B0.8Al0.2O1.5 in contact with SiGe3 | ML-r2SCAN with hybrid band edges (remark: a learned potential made the glass; this method failed a lab check) | conduction-edge offset (B0.8Al0.2O1.5 relative to SiGe3) 4.23 eV
hexagonal ScAl3C3(10-10)/trigonal MgCl2(0001) | ML-r2SCAN+rVV10 with HSE06 band edges | valence-band offset (ScAl3C3 minus MgCl2) 5.28 eV
ordered LaRuGe0.5Si0.5 (space group P4mm, #99) | ML-DFT (r2SCAN) | elastic shear modulus 40.1 GPa
Ba3B3SbGe2O14 (space group P321), at 300 K | ML-DFT (r2SCAN) | phonon thermal conductivity of the isotopically pure crystal 3.11 W/mK